A fitted model's guesses for possibly hypothetical materials:

formula; space group; case; functional; result
Co2SiSb(110) slab; Fm-3m; -; ML-DFT-r2SCAN; surface energy 0.6 J/m²
KNa2Sc2AlO6; P21/c; T = 300 K; ML-DFT-r2SCAN; isotopically pure lattice thermal conductivity 5 W/(m K)